Provenance: each value below was estimated by a machine-learned model emulating the named method, and none was calculated or measured. Some random noise has been added.

Q: What is the ML-estimated HSE06 association energy (neutral pair from neutral constituents, energy cost of separating the pair) for a complex of Na at an interstitial site and S at the N position in wurtzite GaN (P6_3mc)? A: about 0.5 eV.
The ML-estimated HSE06 number for the E_bind for neutral pair from neutral constituents (positive if bound) of a Bi dopant on a Sb site neighboring Zr at an interstitial site in zinc-blende GaSb is 0.72 eV.
The ML-estimated HSE06 result for the binding energy (positive if they attract) (between neutral defects) of the Y_Cd–Coᵢ complex in Cd1 Te1 is 0.7 eV.
[ML-estimated HSE06] The association energy (neutral pair from neutral constituents, isolated defects minus complex) for Ag on B's site next to Zn on B's site in zinc-blende BN is 0.5 eV.
The ML-estimated HSE06 data give the pair binding energy for neutral pair from neutral constituents (positive means attraction) for an oxygen vacancy complexed with a gallium substitutional on silicon (V_O–Ga_Si) in zircon-type HfSiO4 as about 4.07 eV.
Within the ML-estimated HSE06 approximation, the pair binding energy for neutral defects (energy cost of separating the pair) for the F-S pair (F_{i}–S_{O}) in sinoite (disilicon dinitride oxide) takes the value -0.2 eV.
System: the $\mathrm{Zr_{i}}$-$\mathrm{O_{N}}$ complex in h-BN; functional: ML-estimated HSE06; E$_{b}$ for neutral defects (positive if bound): 1.4 eV.
Based on ML-estimated HSE06, the defect-defect binding energy for single-layer MoSe2 containing substitutional antimony on the Se site and the ruthenium adatom as nearest neighbours (remark: all defects neutral) is estimated at 1.6 eV.
Based on ML-estimated HSE06, the binding energy of the complex (neutral defects, positive = bound) for interstitial chromium complexed with a bismuth dopant on an arsenic site (Cr_{i}–Bi_{As}) in zinc-blende BAs is estimated at 0.5 eV.
[ML-estimated HSE06] The binding energy (energy released on pairing) for neutral pair from neutral constituents for the (Sb_C–Coᵢ) defect complex in 3C-SiC (F-43m) is about 0.35 eV.
Within ML-estimated HSE06, the binding energy (positive if they attract) (between neutral defects) for the Fe–C complex (Fe(i)–C(Zn)) in ZnO (zinc oxide) comes to 2.9 eV.
The ML-estimated HSE06 result for the pair stabilization energy (energy saved by combining two neutral defects into a neutral complex) of the nearest-neighbour pair of a single fluorine adatom and an extra aluminum atom on the monolayer in single-layer WSe2 is 3.9 eV.
In the case of the Pd-As pair (Pd_Zr–As_Zr) in monoclinic ZrO2, the binding energy of the complex (energy released on pairing) for neutral pair from neutral constituents from ML-estimated HSE06 is 4.0 eV.
Here the binding energy Eb for neutral defects (positive if bound) for the Te_O-Hf_i complex in magnesium oxide is given by ML-estimated HSE06 as 1.4 eV.
